Rough figures, taken from calculations and perturbed at random

We ran approximate DFT-HSE06 on He_i migration in monoclinic zirconium oxide (#14) (net charge 0) and found that its migration energy for two-dimensional diffusion in the (1 0 0) plane is 1.06 eV.
When Al on Hf's site next to Mg on Hf's site in monoclinic HfO2 (P21/c) is calculated with approximate DFT-HSE06, the pairing energy (Fermi energy at the conduction band edge, positive means attraction) is -0.31 eV.
When F_i-H_i in gallium mononitride (GaN) is calculated with approximate DFT-HSE06 (remark: F_i–H_i(+2) can rearrange into a lower defect; F_i–H_i can rearrange into a lower defect), the (2+/+) double donor level above the valence band is 0.07 eV.
When Si_B-H_i in c-boron monoarsenide is calculated with approximate DFT-HSE06, the pairing energy (Fermi energy at the conduction band edge, positive means attraction) is 0.89 eV.
We ran approximate DFT-HSE06 on V_S in 2H-molybdenum(IV) sulfide (#194) and found that its (0/-) acceptor level below the conduction band is 0.64 eV.
When Co_i migration in rutile germanium oxide (#136) (doubly positive, unpaired electrons: 1) is calculated with approximate DFT-HSE06 (remark: By the program's test, r2SCAN's top is a crossing of two electronic states, and not a smooth saddle; If the spin changes on the way, to 3 unpaired electrons, the barrier in r2SCAN could be as low as 0.66 eV; If the spin changes on the way, to 3 unpaired electrons, the barrier in HSE06 could be as low as 0.41 eV), the migration energy barrier along the [0 0 1] direction is 1.33 eV.
When P_i migration in 3C-carborundum (#216) (triply positive) is calculated with approximate DFT-r2SCAN (remark: In r2SCAN a form with the displaced host atom further from the guest, or the host further rearranged, lies up to 0.5 eV below the lowest compact form), the ΔEm for 3D migration is 1.05 eV.
When Si on Al's site next to Y on Al's site in alpha-Al2O3 (R-3c) is calculated with approximate DFT-HSE06 (remark: Si_Al–Y_Al(-3) may not be converged; some electrons of Si_Al–Y_Al(-3) may be the host's own; some electrons of Si_Al(-3) may be the host's own), the pairing energy (Fermi energy at the conduction band edge, positive means attraction) is 1.39 eV.
When Ga_Ge-Ga_Ge in germanium (Ge) is calculated with approximate DFT-HSE06, the pairing energy ((Ga_Ge–Ga_Ge)^2- from Ga_Ge^- + Ga_Ge^-, positive means attraction) is -0.55 eV.
When V_Ca-F_i in calcium difluoride (CaF2) (#225) is calculated with approximate DFT-HSE06 (remark: the host may rearrange around v_Ca(0)), the pairing energy (neutral defects, positive means attraction) is 1.48 eV.
We ran approximate DFT-HSE06 on Si on Sb's site next to Si on Sb's site in zinc-blende GaSb (F-43m) and found that its pairing energy (Fermi energy at the valence band edge, positive means attraction) is -0.11 eV.
When In_Sn-V_O in α-tin(II) oxide is calculated with approximate DFT-HSE06, the pairing energy ((In_Sn–V_O)^+ from In_Sn^- + V_O^2+, positive means attraction) is 0.47 eV.
We ran approximate DFT-HSE06 on B_Al-Si_Al in aluminium nitride (AlN) and found that its pairing energy (neutral defects, positive means attraction) is 0.68 eV.
When Ag_Zn-Na_Zn in zinc-blende ZnS is calculated with approximate DFT-HSE06, the pairing energy (Fermi energy at the conduction band edge, positive means attraction) is -0.6 eV.
We ran approximate DFT-HSE06 on V_O in hafnium zirconate (HfZrO4) (#7) (ordered alloy structure) and found that its (+/0) donor level above the valence band is 3.76 eV.
When F_O-Sr_La in hexagonal lanthanum(III) oxide (#164) is calculated with approximate DFT-HSE06, the pairing energy ((F_O–Sr_La)^0 from F_O^+ + Sr_La^-, positive means attraction) is 0.41 eV.
We ran approximate DFT-r2SCAN on Pd_i migration in gallium monophosphide (GaP) (net charge 0) and found that its ΔEm for 3D migration is 0.06 eV.
We ran approximate DFT-HSE06 on S_O-H_i in alpha-quartz silicon(IV) oxide and found that its pairing energy ((S_O–H_i)^+ from S_O^0 + H_i^+, positive means attraction) is 0.04 eV.
We ran approximate DFT-r2SCAN on the oxygen–vacancy pair moving on the nitrogen sublattice in zinc-blende boron nitride (#216) (doubly positive) (remark: The guest and the vacancy have formal charges of one sign, so they may repel, and be kept together only by the definition) and found that its ΔEm for 3D migration is 7.03 eV.
We ran approximate DFT-r2SCAN on Te migration by the vacancy mechanism in GaAs (F-43m) (zinc-blende, on As's site, paired with a vacancy of As, charge -2) and found that its ΔEm for 3D migration is 3.02 eV.
When Zn_Ga-Zn_Ga in indium gallium zinc oxide (InGaZnO4) (#10) (ordered alloy structure) is calculated with approximate DFT-HSE06, the (+/0) donor level above the valence band is -0.12 eV.
When Au on Si's site next to Sb on Si's site in diamond cubic Si (Fd-3m) is calculated with approximate DFT-HSE06, the acceptor ionization energy (0/-) is 0.38 eV.
When Ti_i migration in zinc telluride (ZnTe) (singly positive, unpaired electrons: 3) is calculated with approximate DFT-r2SCAN, the ΔEm for 3D migration is 1.43 eV.
We ran approximate DFT-HSE06 on N on O's site next to a vacancy of O in cubic Sc2O3 (Ia-3) and found that its pairing energy ((N_O–V_O)^- from N_O^- + V_O^0, positive means attraction) is 0.37 eV.